crystal & space group & method & cohesive energy with spin-orbit coupling [eV/atom] \\
\hline
TaSe & P$\bar{3}$m1 & ML-r2SCAN+rVV10 & 5.92 \\
Ni$_{6}$GeS$_{2}$ & I4mm & ML-DFT (r2SCAN) & 4.42 \\
Sc$_{6}$Zr$_{2}$AsSe$_{3}$ & C2/m & ML-DFT (r2SCAN) & 5.01 \\
BeHf2ZrIn & P4/mmm & ML-DFT (r2SCAN) & 4.89 \\
CuNb$_{2}$(P$_{2}$O$_{7}$)$_{3}$ & P2$_{1}$/c & ML-DFT (r2SCAN) & 5.62 \\
Fr$_{2}$HgF & C2/m & ML-r2SCAN+rVV10 & 2.28 \\
V$_{3}$RuSi$_{8}$ & P4/mmm & ML-DFT (r2SCAN) & 5.18 \\
N9H5Ca5Re & P-1 & ML-r2SCAN+rVV10 & 4.51 \\
Pb$_{2}$BiF$_{8}$ & Imm2 & ML-DFT (r2SCAN) & 3.39 \\
Zn$_{6}$SiSn$_{2}$ & Ama2 & ML-DFT (r2SCAN) & 2.07 \\
Zr3Ti5Ag2AuC4 & R-3m & ML-DFT (r2SCAN) & 6.07 \\
CaNi$_{2}$Sb$_{2}$ & C2/m & ML-DFT (r2SCAN) & 3.74 \\